# ML estimates for real and hypothetical materials (not first-principles results)

Be3Sb (Fm-3m, No. 225) by ML-r2SCAN meta-GGA → interband ε2 (1.25 eV) 13